Rough figures, taken from calculations and perturbed at random

Task: estimate the approximate HSE06 result for a Ge_Al substitution paired with a vacancy on the Al site in α-Al2O3 (R-3c) (remark: Ge_Al–v_Al can rearrange into a lower defect).
Answer: location of ε(-1/-2) above the valence band edge 2.41 eV